YRh<sub>5</sub> on top of SiGe(110) by ML-r²SCAN with HSE06 band edges (remark: this method failed a lab check) → electron barrier 0.75 eV
LaZn<sub>4</sub> on top of diamond(110) by ML-r²SCAN with HSE06 band edges (remark: this method failed a lab check) → electron barrier 4.14 eV
Be2Fe on O-terminated diamond(111) by ML-r²SCAN with HSE06 band edges (remark: this method failed a lab check) → electron barrier 2.38 eV
VIr on top of AlAs(001) by ML-r²SCAN with HSE06 band edges (remark: this method failed a lab check) → electron barrier 0.87 eV
ZrIr<sub>2</sub> on top of Si(001), with N segregation by ML-r²SCAN with HSE06 band edges (remark: this method failed a lab check) → electron barrier 0.49 eV
Hf<sub>2</sub>B on top of Si(001), with As segregation by ML-r²SCAN with HSE06 band edges (remark: this method failed a lab check) → electron barrier 0.27 eV
Au<sub>3</sub>Zn on top of InGaAs<sub>2</sub>(001) by ML-r²SCAN with HSE06 band edges (remark: this method failed a lab check) → electron barrier 0.07 eV
Ag<sub>3</sub>In on top of 4H-SiC(000-1) by ML-r²SCAN with HSE06 band edges (remark: this method failed a lab check) → electron barrier 2.75 eV
Y3Ge5 on GaN(10-10) by ML-r²SCAN with HSE06 band edges (remark: this method failed a lab check) → electron barrier 0.90 eV
ScCu on top of N-terminated diamond(001) by ML-r²SCAN with HSE06 band edges (remark: this method failed a lab check) → electron barrier 3.62 eV
ScNiSi on top of Ge(110) by ML-r²SCAN with HSE06 band edges (remark: this method failed a lab check) → electron barrier 0.43 eV
Fe<sub>5</sub>Si<sub>3</sub> on top of Si(001), with As segregation by ML-r²SCAN with HSE06 band edges (remark: this method failed a lab check) → electron barrier 0.47 eV
NbGa<sub>3</sub> on top of AlAs(110) by ML-r²SCAN with HSE06 band edges (remark: this method failed a lab check) → electron barrier 0.82 eV
MoP on top of SiGe(001) by ML-r²SCAN with HSE06 band edges (remark: this method failed a lab check) → electron barrier 0.68 eV
Ti<sub>3</sub>Cu<sub>4</sub> on top of SiGe(110) by ML-r²SCAN with HSE06 band edges (remark: this method failed a lab check) → electron barrier 0.57 eV
VNi<sub>2</sub>Ga on top of O-terminated diamond(001) by ML-r²SCAN with HSE06 band edges (remark: this method failed a lab check) → electron barrier 3.02 eV
PdAs<sub>2</sub> on top of AlGaN<sub>2</sub>(0001) by ML-r²SCAN with HSE06 band edges (remark: this method failed a lab check) → electron barrier 1.46 eV
YZn<sub>12</sub> on top of ZnO(10-10) by ML-r²SCAN with HSE06 band edges (remark: this method failed a lab check) → electron barrier -0.20 eV
Ti<sub>3</sub>AlC<sub>2</sub> on top of N-terminated diamond(111) by ML-r²SCAN with HSE06 band edges (remark: this method failed a lab check) → electron barrier 2.41 eV
NiAs<sub>2</sub> on top of Ge(110) by ML-r²SCAN with HSE06 band edges (remark: this method failed a lab check) → electron barrier 0.59 eV
Ta<sub>2</sub>Si on top of SiGe(110) by ML-r²SCAN with HSE06 band edges (remark: this method failed a lab check) → electron barrier 0.59 eV
V<sub>5</sub>Si<sub>3</sub> on top of AlGaN<sub>2</sub>(10-10) by ML-r²SCAN with HSE06 band edges (remark: this method failed a lab check) → electron barrier 1.66 eV
ZrIr<sub>3</sub> on top of diamond(111) by ML-r²SCAN with HSE06 band edges (remark: this method failed a lab check) → electron barrier 4.22 eV
Co<sub>2</sub>Si on top of Ge(001) by ML-r²SCAN with HSE06 band edges (remark: this method failed a lab check) → electron barrier 0.59 eV
PtSn<sub>4</sub> on top of diamond(001) by ML-r²SCAN with HSE06 band edges (remark: this method failed a lab check) → electron barrier 4.59 eV
ScP on top of Ge(111) by ML-r²SCAN with HSE06 band edges (remark: this method failed a lab check) → electron barrier 0.36 eV
HfGe2 on Si(110), with segregated Ga by ML-r²SCAN with HSE06 band edges (remark: this method failed a lab check) → electron barrier 0.53 eV
TaAl<sub>3</sub> on top of CdTe(001) by ML-r²SCAN with HSE06 band edges (remark: this method failed a lab check) → electron barrier 0.23 eV
Er5Ga3 on diamond(111) by ML-r²SCAN with HSE06 band edges (remark: this method failed a lab check; 4f levels left out) → electron barrier 4.04 eV
LaZn<sub>5</sub> on top of Ge(001) by ML-r²SCAN with HSE06 band edges (remark: this method failed a lab check) → electron barrier 0.36 eV
Be<sub>4</sub>B on top of ZnO(000-1) by ML-r²SCAN with HSE06 band edges (remark: this method failed a lab check) → electron barrier -0.16 eV
TiP on top of O-terminated diamond(001) by ML-r²SCAN with HSE06 band edges (remark: this method failed a lab check) → electron barrier 3.10 eV